Estimated by a model fitted to DFT

When a K–B defect pair (KSi–BSi) in quartz (SiO2) (space group P3_221) is calculated with estimated DFT-HSE06, the binding energy (positive if they attract) (B_Si(-1) + K_Si(0) → B_Si–K_Si(-1)) is 2.27 eV.

We ran ML-estimated DFT-HSE06 on a K–Se defect pair (K_i–Se_Si) in c-Si and found that its binding energy (positive if they attract) (Se_Si(0) + K_i(+1) + e⁻ → Se_Si–K_i(0)) is 0.56 eV.